Surrogate-model predictions for materials that may not exist (not first-principles results):

We ran ML-r2SCAN+rVV10 on Cs4Li3NaBr8 in Imm2, No. 44 and found that its average electron effective mass is 0.40 m₀. We ran ML-RPBE on the (10-1) face of Y2NiPt in P21/m, No. 11 and found that its E_ads(Cl) from RPBE is -2.38 eV. We ran ML-r2SCAN+rVV10 on glassy Zn0.55In0.29Si0.16O1.305 (remark: a learned potential made the glass) and found that its gravimetric density is 5.46 g/cm^3. We ran ML-r²SCAN on a CuAl/GaN (0001) Schottky junction and found that its areal energy density of the interface is 0.15 J/m2. We ran ML-r2SCAN+U on Zn2Te3O8 in P63mc and found that its ε∞ is 4.25. When the (001) face of Co3AlBa in P-1, No. 2 is calculated with ML-r²SCAN, the E_vac − EF is 2.19 eV. We ran ML-r²SCAN on the (10-12) face of HfTa13C7 in P3, No. 143 and found that its E_vac − EF is 3.75 eV. When Sc7Nb8GeTe28O4 in P-1, No. 2 is calculated with ML-HSE06, the formation enthalpy is -1.12 eV per atom.